Rough figures, taken from calculations and perturbed at random

{"formula": "monoclinic hafnium dioxide", "sg": "P2_1/c, monoclinic", "case": "Zr replacing Hf complexed with Li at an interstitial site", "xc": "approximate hybrid DFT (HSE06)", "remark": "some electrons of Zr_Hf–Li_i(-1) may be the host's own; some electrons of Li_i(-1) may be the host's own", "E_bind for Zr_Hf[0] + Li_i[-1] ⇌ (Zr_Hf–Li_i)[-1] (positive = bound) [eV]": 0.11}
{"formula": "monoclinic HZO", "sg": "Pc, monoclinic", "case": "W replacing Hf complexed with a Zr vacancy defect, chemically ordered alloy", "xc": "approximate hybrid DFT (HSE06)", "remark": "some electrons of W_Hf–v_Zr(-7) may be the host's own; W_Hf–v_Zr(-7) may not be converged; some electrons of W_Hf(-3) may be the host's own; v_Zr can rearrange into a lower defect; a level of W_Hf–v_Zr may be missing", "E_bind for W_Hf[-3] + Vac_Zr[-4] ⇌ (W_Hf–Vac_Zr)[-7] (positive = bound) [eV]": -1.14}
{"formula": "monoclinic zirconium oxide", "sg": "P2_1/c, monoclinic", "case": "C replacing O complexed with Mg replacing Zr", "xc": "approximate hybrid DFT (HSE06)", "remark": "the host may rearrange around C_O–Mg_Zr(+6); C_O–Mg_Zr(+6) may not be converged; C_O(+6) may not be converged; the host may rearrange around Mg_Zr(+2)", "E_bind for Fermi level at the host's own trapped hole's level (positive = bound) [eV]": 0.81}
{"formula": "β-gallia", "sg": "C2/m, monoclinic", "case": "Ga vacancy defect complexed with H at an interstitial site", "xc": "approximate hybrid DFT (HSE06)", "remark": "v_Ga–H_i can rearrange into a lower defect; v_Ga can rearrange into a lower defect", "E_bind for neutral defects (positive = bound) [eV]": 4.08}
{"formula": "4H-silicon carbide", "sg": "P6_3mc, hexagonal", "case": "Al replacing Si complexed with Al replacing Si", "xc": "approximate hybrid DFT (HSE06)", "E_bind for p-type limit, EF = Ev (positive = bound) [eV]": 0.17}
{"formula": "alpha-quartz SiO2", "sg": "P3221", "case": "Mg on Si's site next to S on O's site", "xc": "approximate hybrid DFT (HSE06)", "remark": "the host may rearrange around Mg_Si(0)", "E_bind for Mg_Si[0] + S_O[0] ⇌ (Mg_Si–S_O)[0] (positive = bound) [eV]": 4.15}
{"formula": "β-silicon nitride", "case": "N vacancy defect complexed with a Si vacancy defect", "xc": "approximate hybrid DFT (HSE06)", "remark": "v_Si can rearrange into a lower defect", "E_bind for Vac_N[+1] + Vac_Si[-2] ⇌ (Vac_N–Vac_Si)[-1] (positive = bound) [eV]": 4.1}
{"formula": "wurtzite GaN", "sg": "P63mc", "case": "As on N's site next to interstitial N", "xc": "approximate hybrid DFT (HSE06)", "remark": "As_N–N_i(+3) has rearranged away from the named sites", "E_bind for As_N[+1] + N_i[+2] ⇌ (As_N–N_i)[+3] (positive = bound) [eV]": 1.7}
{"formula": "zinc-blende aluminum arsenide", "sg": "F-43m, cubic", "case": "Si replacing Al complexed with an Al vacancy defect", "xc": "approximate hybrid DFT (HSE06)", "remark": "Si_Al–v_Al can rearrange into a lower defect; v_Al can rearrange into a lower defect", "E_bind for n-type limit, EF = Ec (positive = bound) [eV]": 0.4}
{"formula": "hexagonal La2O3", "sg": "P-3m1", "case": "N on O's site next to N on O's site", "xc": "approximate hybrid DFT (HSE06)", "remark": "N_O–N_O(+4) may not be converged; the host may rearrange around N_O(+2); a level of N_O–N_O may be missing", "E_bind for N_O[+2] + N_O[+2] ⇌ (N_O–N_O)[+4] (positive = bound) [eV]": 3.26}
{"formula": "diamond-cubic Ge", "sg": "Fd-3m", "case": "In on Ge's site next to In on Ge's site", "xc": "approximate hybrid DFT (HSE06)", "E_bind for In_Ge[-1] + In_Ge[-1] ⇌ (In_Ge–In_Ge)[-2] (positive = bound) [eV]": -1}
{"formula": "cubic indium sesquioxide", "case": "C replacing O complexed with an O vacancy defect", "xc": "approximate hybrid DFT (HSE06)", "remark": "the host may rearrange around C_O–v_O(+4)", "E_bind for C_O[+2] + Vac_O[+2] ⇌ (C_O–Vac_O)[+4] (positive = bound) [eV]": -0.27}
{"formula": "h-BN", "sg": "P63/mmc", "case": "Mg on B's site next to Si on B's site", "xc": "approximate hybrid DFT (HSE06)", "E_bind for Mg_B[-1] + Si_B[+1] ⇌ (Mg_B–Si_B)[0] (positive = bound) [eV]": 1.51}
{"formula": "alpha-Al2O3", "sg": "R-3c", "case": "Si on Al's site next to interstitial O", "xc": "approximate hybrid DFT (HSE06)", "E_bind for Si_Al[+1] + O_i[0] ⇌ (Si_Al–O_i)[+1] (positive = bound) [eV]": 0.28}
{"formula": "monoclinic IGZO", "sg": "P2/m, monoclinic", "case": "Sn replacing Ga complexed with F at an interstitial site, chemically ordered alloy", "xc": "approximate hybrid DFT (HSE06)", "remark": "F_i can rearrange into a lower defect", "E_bind for neutral defects (positive = bound) [eV]": 2.51}
{"formula": "rutile stannic oxide", "case": "Sb replacing Sn complexed with an O vacancy defect", "xc": "approximate hybrid DFT (HSE06)", "E_bind for neutral defects (positive = bound) [eV]": 0.35}
{"formula": "zinc-blende GaP", "sg": "F-43m", "case": "S on P's site next to interstitial H", "xc": "approximate hybrid DFT (HSE06)", "E_bind for neutral defects (positive = bound) [eV]": 2.69}
{"formula": "HfSiO4", "sg": "I41/amd", "case": "P on Si's site next to Ti on Hf's site", "xc": "approximate hybrid DFT (HSE06)", "E_bind for P_Si[-1] + Ti_Hf[-2] ⇌ (P_Si–Ti_Hf)[-3] (positive = bound) [eV]": -0.06}
{"formula": "wurtzite ZnO", "sg": "P63mc", "case": "Na on Zn's site next to interstitial H", "xc": "approximate hybrid DFT (HSE06)", "remark": "a level of Na_Zn may be missing", "E_bind for Na_Zn[-1] + H_i[+1] ⇌ (Na_Zn–H_i)[0] (positive = bound) [eV]": 0.95}
{"formula": "2H-aluminum nitride", "case": "Ti replacing Al complexed with Zr replacing Al", "xc": "approximate hybrid DFT (HSE06)", "E_bind for Ti_Al[+1] + Zr_Al[+1] ⇌ (Ti_Al–Zr_Al)[+2] (positive = bound) [eV]": -0.28}